| Formula | Symmetry | Case | Functional | Remark | Result |
|---|---|---|---|---|---|
| Y7CCl12 | R3, rhombohedral | - | ML-hybrid DFT (HSE06) | - | predicted band gap 0.4 eV |
| MgO2Ga(20-23) slab | P6_3/mmc, hexagonal | - | ML-DFT (r2SCAN) | - | surface energy 1.1 J/m2 |
| BeV2F12 | P2_1, monoclinic | - | ML-r2SCAN+U+rVV10 | - | predicted band gap 3.3 eV |
| C10H10Ge2O8F2 | P2_1/c, monoclinic | - | ML-r2SCAN+rVV10 | - | hole mass 6 m_e |
| HfSn/3C-SiC(001) Schottky contact | - | - | ML-r2SCAN with HSE06 band edges | this method failed a lab check | electron barrier 0.3 eV |
| K5Mo4SbO16 | C2/c, monoclinic | - | ML-DFT (r2SCAN) | - | mean electron mass 9 m_e |
| Ir solute in Au at 900 K | - | - | ML-DFT (r2SCAN) | - | free energy of segregation to grain boundaries -0.1 eV |
| K3AlAs2 | P-1 | interstitial H, in the growth that favours it most | ML-r2SCAN+rVV10 with HSE06 band edges | further charges may be stable | formation energy with Fermi level in mid gap 0.8 eV |